Surrogate-model predictions

| crystal | functional | remark | result |
|---|---|---|---|
| orthorhombic Ga(100)/tetragonal TiAl(001) | surrogate r²SCAN+rVV10 | - | interface separation energy 4.1 J/m² |
| P42/mnm TiO2(100) on P21 Te2O5(10-1) | surrogate r²SCAN+rVV10 | - | interface separation energy 0.7 J/m² |
| tetragonal WSi2(101)/monoclinic Ga2O3(100) | surrogate r²SCAN+rVV10 | this method failed a lab check: work of separation | interface separation energy 0.8 J/m² |
| Pnma SrRuO3(100) on R-3m Ba3V2O8(01-12) | surrogate r²SCAN+rVV10 | this method failed a lab check: work of separation | interface separation energy 1.3 J/m² |
| Ir(111)/Mo-terminated Mo2B(001) (CuAl2 type) stack | surrogate r²SCAN+rVV10 | this method has passed no lab check, and failed one on pairs that react | work of interfacial separation per unit area 5.8 J/m² |
| cubic Sc3InN(111)/hexagonal CdBr2(0001) | surrogate r²SCAN+rVV10 | this method failed a lab check: work of separation | interface separation energy 1.6 J/m² |
| P4/mmm CoPt(100) on Cmcm CsCuO(110) | surrogate r²SCAN+rVV10 | this method failed a lab check: work of separation | interface separation energy 0.6 J/m² |
| cubic TiIr3(100)/rhombohedral NaInS2(10-11) | surrogate r²SCAN+rVV10 | this method failed a lab check: work of separation | interface separation energy 2.5 J/m² |
| tetragonal SrGa4(103)/orthorhombic Hf3AlN(010) | surrogate r²SCAN+rVV10 | - | interface separation energy 2.9 J/m² |
| CuZn(110)/B-terminated MgB2(0001) (aluminium diboride type) stack | surrogate r²SCAN+rVV10 | this method has passed no lab check, and failed one on pairs that react | work of interfacial separation per unit area 3.5 J/m² |
| I4/mcm W2B(001) on Fdd2 Y3Ge5(011) | surrogate r²SCAN+rVV10 | - | interface separation energy 4.2 J/m² |
| tetragonal PtS(101)/cubic CaO(100) | surrogate r²SCAN+rVV10 | - | interface separation energy 0.7 J/m² |